Rough figures, taken from calculations and perturbed at random

SiC, H in interstitial configuration, q = -1, 4H; approximate HSE06; long-range migration barrier (within the (0 0 1) plane): 2.29 eV
ferroelectric orthorhombic HfO2, nearest-neighbor pair of Sc replacing a Hf atom and an Al_Hf substitution; approximate HSE06 (remark: the host may rearrange around Al_Hf–Sc_Hf(0); the host may rearrange around Al_Hf(+1); the host may rearrange around Sc_Hf(+1)); binding energy (positive if they attract) (Fermi level at the host's own trapped hole's level): 0.84 eV